Estimates, from a fitted model

Zr$_{0.89}$B$_{0.11}$O$_{2}$ shows an ML-estimated energy of formation of around -3.64 eV/atom.